Rough figures, taken from calculations and perturbed at random.

The binding energy of the complex (isolated defects minus complex) for neutral defects for Be$_{B}$-C$_{As}$ in cubic AsB (remark: Be_B–C_As(0) may not be converged), according to approximate HSE06, is about 0.29 eV.
The approximate HSE06 prediction for the binding energy of the complex (isolated defects minus complex) for E$_F$ at midgap of Li$_{Al}$-Mg$_{Al}$ in wurtzite AlN is -0.91 eV.
The approximate HSE06 number for the E$_c$ − ε(+/0) of a defect pair of a germanium substitutional on silicon and a vanadium substitutional on silicon in 4H-CSi (P6$_3$mc) is about 2.21 eV.
The short answer is that the approximate HSE06 binding energy of the complex (isolated defects minus complex) for E$_F$ at the CBM for La on Sr's site next to a vacancy of Ti in tetragonal SrTiO3 (I4/mcm) (remark: sensitive to the host's soft mode; the perfect host can distort, which the reference lacks; La_Sr–v_Ti can rearrange into a lower defect; v_Ti can rearrange into a lower defect) is 0.2 eV.
The binding energy of the complex (isolated defects minus complex) for neutral defects obtained with approximate HSE06 for C$_{N}$-O$_{i}$ in beta-N$_4$Si$_3$ (P6$_3$/m) is 1.6 eV.
For the conduction-band edge of the film above that of the substrate for the cubic Sr$_3$BiN(100)/HfO$_2$(010) (Pbca) heterojunction, the approximate r²SCAN+rVV10 with HSE06 band edges value is -1.23 eV.
The short answer is that the approximate HSE06 (VASP, unrelaxed) Φ$_{Bn}$ shift for an amorphous Ti$_{0.62}$(Si,Ge)0.38 contact on Si$_{0.5}$Ge$_{0.5}$ (sample 3) with the Ge atom at site 3 of layer 1 (coordinated to 3 Ti, 1 Ge and 2 Si) replaced by In is about 0.15 eV.
The approximate HSE06 number for the migration barrier in all three dimensions of aluminum hopping between interstitial positions in rock-salt MgO (charge state +1) is 1.5 eV.
